Formula; Symmetry; Theory; Electron band mass [m_0]
PuLaCaO6; P-31c; ML-r2SCAN+U; 23
MnNiGa2O6; R3; ML-r2SCAN+U; 3
Sc2Cu3LaO6; P-62m; ML-DFT (r2SCAN); 1.1
TlRb3Cs2I6; C2/m; ML-r2SCAN+rVV10; 0.7
lanthanum cobaltate; C2/c; ML-r2SCAN+U; 2.3
Sr2As3O9I; P-3; ML-r2SCAN+rVV10; 0.4
BaLi4P2; R-3m; ML-DFT (r2SCAN); 0.5
Pr2VO8As; I-4m2; ML-DFT (r2SCAN); 1.9
Cs2Cd3SnP4; Cm; ML-r2SCAN+rVV10, without spin-orbit coupling, over all directions; 0.15
C11H10N4O3S2; P-1; ML-r2SCAN+rVV10; 7
Pa2N3Cl; C2/m; ML-r2SCAN+rVV10; 6
C16H16N2O3S; P-1; ML-r2SCAN+rVV10; 8
HfZrSr2N4; Pmm2; ML-DFT (r2SCAN); 0.4
Cd2PbCl6; Ibca; ML-r2SCAN+rVV10; 0.9
C7H7YN2O; P2_1/c; ML-r2SCAN+rVV10; 4
Ta2Ca2Cs4S2O15; P2_1/c; ML-DFT (r2SCAN); 2.0
Sr9Li18Ce6Ti3Cr2N28; P21/c; ML-DFT (r2SCAN); 17
CdSBr2Cl2; Pbcn; ML-r2SCAN+rVV10; 3
C16H15N3S2; P-1; ML-r2SCAN+rVV10; 6
ZnAsO3F; P-1; ML-DFT (r2SCAN); 0.4
YLi4F7; F-43m; ML-DFT (r2SCAN); 0.7
BeCu2I4; I-42m; ML-DFT (r2SCAN); 0.5
BaIn2Si3O10; P21/m; ML-DFT (r2SCAN); 0.4
CaLiNa2Br5; Cmc2_1; ML-r2SCAN+rVV10; 0.4
Fe3As4Te2; P21/c; ML-DFT (r2SCAN); 2.1
Ga3CrTe6; Pnnm; ML-DFT (r2SCAN); 1.0
Cu2FeCa4KC2O12; P6_3mc; ML-DFT (r2SCAN); 4
GdN; Fm-3m; ML-DFT (r2SCAN); 0.20
Zr5Sc2O13; P1; ML-DFT (r2SCAN); 4
Al2Y3K14Sb3Se18; P-1; ML-r2SCAN+rVV10; 2.4
Al4Mg3Y2S12; I4/mmm; ML-DFT (r2SCAN); 0.6
RhAuF6; R-3; ML-DFT (r2SCAN); 2.1